Predictions of a model fitted to DFT (not calculations)

BaNpPaO6 (space group P-31m)
functional: ML-r²SCAN
total infrared absorption intensity: 8246 km/mol

SrTb2Pm2O7 (space group P-1)
functional: ML-r²SCAN
total infrared absorption intensity: 9995 km/mol

AcAlO3 (space group R-3c)
functional: ML-r²SCAN
total infrared absorption intensity: 4434 km/mol

BaTi8O16 (space group P-1)
functional: ML-r2SCAN+U and HSE06
total infrared absorption intensity: 40028 km/mol

Sc6OF11 (space group Cm)
functional: ML-r2SCAN+U and HSE06
total infrared absorption intensity: 8288 km/mol

CaAu2S4 (space group Cc)
functional: ML-r²SCAN
total infrared absorption intensity: 1200 km/mol

SrSnTiO5 (space group C2/c)
functional: ML-r²SCAN
total infrared absorption intensity: 8775 km/mol

LaYNb2O8 (space group R3c)
functional: ML-r²SCAN
total infrared absorption intensity: 15042 km/mol

TlCr2In6F15 (space group C2/m)
functional: ML-r2SCAN+U and HSE06
total infrared absorption intensity: 7104 km/mol

Rb2Se (space group Fm-3m)
functional: ML-r2SCAN+rVV10 and r2SCAN
total infrared absorption intensity: 195 km/mol

Rb4PbBr6 (space group R-3c)
functional: ML-r2SCAN+U+rVV10 and HSE06
total infrared absorption intensity: 787 km/mol

CdPSe (space group Pbca)
functional: ML-r²SCAN
total infrared absorption intensity: 381 km/mol

NdBi2O4Br (space group P4/mmm)
functional: ML-r²SCAN
total infrared absorption intensity: 7388 km/mol

BaZr4(AsO4)6 (space group R-3)
functional: ML-r²SCAN
total infrared absorption intensity: 33588 km/mol

NaAgMoSO7 (space group P-1)
functional: ML-r²SCAN
total infrared absorption intensity: 7267 km/mol

Sc2Be2SiW3O16 (space group P-1)
functional: ML-r²SCAN
total infrared absorption intensity: 28773 km/mol